These calculated values have been blurred a little, so none is exact

compound & symmetry & system & functional & remark & result \\
\hline
4H-SiC & - & Cl on C's site next to Ga on Si's site & approximate HSE06 & - & binding energy with pair and constituents neutral 3.85 eV \\
HfO2 & Pca21 & Si substituting for Hf as a nearest neighbour of a single Mg atom replacing Hf & approximate HSE06 & some electrons of Mg_Hf–Si_Hf(-4) may be the host's own; Mg_Hf–Si_Hf(-4) may not be converged & binding energy (positive if they attract) (Mg_Hf(-2) + Si_Hf(-2) → Mg_Hf–Si_Hf(-4)) -0.56 eV \\
α-Al2O3 & - & Ga in place of one Al atom paired with N on the O site & approximate HSE06 & - & transition level above valence band (+2/+1) 1.11 eV \\
wurtzite GaN & - & nearest-neighbor pair of a Sn_Ga substitution and substitutional phosphorus on the nitrogen sublattice & approximate HSE06 & - & binding energy when E_F lies at the valence band's top -0.2 eV \\
BN & P63/mmc & As_int in the +1 charge state, hexagonal, unpaired electrons: 2 & approximate HSE06 & - & energy barrier for diffusion (excluding formation) (within the (0 0 1) plane) 0.26 eV \\